Surrogate-model predictions

Within ML-HSE06 hybrid DFT, F on Si's site next to a vacancy of Si in 4H-SiC (P63mc) is found to have a complex binding energy for neutral defects (> 0 is attractive) of 2.8 eV.

Nb on Ga's site next to Zn on Ga's site in wurtzite GaN (P63mc) was studied in ML-estimated HSE06 hybrid DFT, where its complex binding energy for Nb_Ga (q = +1) + Zn_Ga (q = -1) -> (Nb_Ga-Zn_Ga) (q = 0) (> 0 is attractive) equals 0.66 eV.

The P_Hf–Li_i center in m-hafnium oxide was studied in ML-HSE06 hybrid DFT, where its complex binding energy for Fermi level at the host's own trapped hole's level (> 0 is attractive) equals 0.53 eV.

The Zn_Zr–V_Zr center in HfZrO4 (HZO) (Pc, no. 7) (an ordered alloy) was studied in ML-estimated HSE06 hybrid DFT, where its complex binding energy for Zn_Zr (q = -1) + V_Zr (q = 0) -> (Zn_Zr-V_Zr) (q = -1) (> 0 is attractive) equals 1.05 eV.

Within surrogate HSE06 hybrid DFT, Fe on Al's site next to Mg on Al's site in α-Al2O3 (R-3c) is found to have a complex binding energy for Fe_Al (q = +1) + Mg_Al (q = 0) -> (Fe_Al-Mg_Al) (q = +1) (> 0 is attractive) of 0.85 eV.

A defect pair of germanium-site tin and vanadium at an interstitial site in α-quartz germanium dioxide was studied in surrogate HSE06 hybrid DFT, where its complex binding energy for Sn_Ge (q = 0) + vanadium_i (q = -1) -> (Sn_Ge-vanadium_i) (q = -1) (> 0 is attractive) equals 1 eV.

Cu on Si's site next to Se on O's site in Si2N2O (Cmc21) was studied in surrogate HSE06 hybrid DFT, where its complex binding energy for Cu_Si (q = 0) + Se_O (q = +1) -> (Cu_Si-Se_O) (q = +1) (> 0 is attractive) equals 3.49 eV.

The Ca_Y–Ni_i center in cubic yttrium oxide (Ia-3, no. 206) was studied in surrogate HSE06 hybrid DFT, where its complex binding energy for neutral defects (> 0 is attractive) equals 3.13 eV.

The Ge_In–K_i center in c-indium oxide was studied in ML-HSE06 hybrid DFT, where its complex binding energy for Fermi level in the middle of the gap (> 0 is attractive) equals -0.14 eV.

The B_Ca–Cu_Ca center in CaF2 (calcium fluoride) (Fm-3m, no. 225) was studied in ML-predicted HSE06 hybrid DFT, where its complex binding energy for B_Ca (q = -1) + Cu_Ca (q = -3) -> (B_Ca-Cu_Ca) (q = -4) (> 0 is attractive) equals 0.69 eV.

N on Si's site next to interstitial Li in β-Si3N4 (P63/m) was studied in surrogate HSE06 hybrid DFT, where its complex binding energy for Fermi level in the middle of the gap (> 0 is attractive) equals 2.2 eV.

Within surrogate HSE06 hybrid DFT, the Be_i–Ga_i center in β-gallium oxide is found to have a complex binding energy for Be_i (q = +2) + Ga_i (q = +3) -> (Be_i-Ga_i) (q = +5) (> 0 is attractive) of -1.47 eV.

Within ML-HSE06 hybrid DFT, a vacancy of Zr next to interstitial N in monoclinic ZrO2 (P21/c) is found to have a complex binding energy for V_Zr (q = -1) + N_i (q = +2) -> (V_Zr-N_i) (q = +1) (> 0 is attractive) of 4.06 eV.

Within estimated HSE06 hybrid DFT, the As_C–Au_C center in cubic diamond (carbon) is found to have a complex binding energy for Fermi level in the middle of the gap (> 0 is attractive) of 2.85 eV.

The Hf_Si–Nb_Si center in low quartz (silica) was studied in estimated HSE06 hybrid DFT, where its complex binding energy for Hf_Si (q = 0) + Nb_Si (q = -1) -> (Hf_Si-Nb_Si) (q = -1) (> 0 is attractive) equals 0.64 eV.

Al on Mo's site next to C on S's site in 2H-MoS2 (P63/mmc) was studied in ML-HSE06 hybrid DFT, where its complex binding energy for Al_Mo (q = -2) + C_S (q = 0) -> (Al_Mo-C_S) (q = -2) (> 0 is attractive) equals 0.46 eV.